{"formula": "amorphous Al₃₃.₁La₁₁.₆O₃₁.₅N₂₃.₈", "xc": "ML-r2SCAN+rVV10", "remark": "a learned potential made the glass", "dens. [g/cc]": 4.25}
{"formula": "amorphous silicon calcium zirconium titanium oxide (Si₀.₆Ca₀.₁₄Zr₀.₁₃Ti₀.₁₃O₁.₈₆)", "xc": "ML-r2SCAN+rVV10", "remark": "a learned potential made the glass", "dens. [g/cc]": 2.94}
{"formula": "amorphous barium titanium niobium oxide (Ba₀.₇₁Ti₀.₂₁Nb₀.₀₈O₁.₃₃)", "xc": "ML-r2SCAN+rVV10", "remark": "a learned potential made the glass", "dens. [g/cc]": 5.12}
{"formula": "amorphous P-Ti-Si-Zr-O (cation ratio P:Ti:Si:Zr = 79:7:7:7)", "xc": "ML-r2SCAN+rVV10", "remark": "a learned potential made the glass", "dens. [g/cc]": 2.76}
{"formula": "amorphous germanium tin tantalum oxide (Ge₀.₇₃Sn₀.₂₁Ta₀.₀₆O₂.₀₃)", "xc": "ML-r2SCAN+rVV10", "remark": "a learned potential made the glass", "dens. [g/cc]": 4.53}
{"formula": "amorphous Fe-B-Ti (16 at.% B and 12 at.% Ti, balance Fe)", "xc": "ML-r²SCAN", "remark": "a learned potential made the glass", "dens. [g/cc]": 6.97}
{"formula": "amorphous S-Te-Ge (36 at.% Te and 10 at.% Ge, balance S)", "xc": "ML-r2SCAN+rVV10", "remark": "a learned potential made the glass", "dens. [g/cc]": 3.88}
{"formula": "amorphous AlTe₃", "xc": "ML-r2SCAN+rVV10", "remark": "a learned potential made the glass", "dens. [g/cc]": 5.04}
{"formula": "amorphous Si-B-K-O (cation ratio Si:B:K = 77:16:7)", "xc": "ML-r2SCAN+rVV10", "remark": "a learned potential made the glass", "dens. [g/cc]": 2.16}
{"formula": "amorphous Ta-Ba-Al-O (cation ratio Ta:Ba:Al = 91:7:2)", "xc": "ML-r2SCAN+rVV10", "remark": "a learned potential made the glass", "dens. [g/cc]": 7.34}
{"formula": "amorphous (La₀.₅₁Al₀.₄₉)₂O₃", "xc": "ML-r2SCAN+rVV10", "remark": "a learned potential made the glass", "dens. [g/cc]": 4.99}
{"formula": "amorphous Se-Te-Mg-Sb (27 at.% Te, 22 at.% Mg and 8 at.% Sb, balance Se)", "xc": "ML-r2SCAN+rVV10", "remark": "a learned potential made the glass", "dens. [g/cc]": 4.82}
{"formula": "amorphous Al₂₃.₁Hf₁₈.₂O₃₄N₂₄.₇", "xc": "ML-r2SCAN+rVV10", "remark": "a learned potential made the glass", "dens. [g/cc]": 6.65}
{"formula": "amorphous (Te₀.₅₈Hf₀.₄₂)O₂", "xc": "ML-r2SCAN+rVV10", "remark": "a learned potential made the glass", "dens. [g/cc]": 6.65}
{"formula": "amorphous Te-Se (45 at.% Se, balance Te)", "xc": "ML-r2SCAN+rVV10", "remark": "a learned potential made the glass", "dens. [g/cc]": 5.24}
{"formula": "amorphous Al₂₇.₃B₁₆.₁O₃₉.₆N₁₇", "xc": "ML-r2SCAN+rVV10", "remark": "a learned potential made the glass", "dens. [g/cc]": 2.77}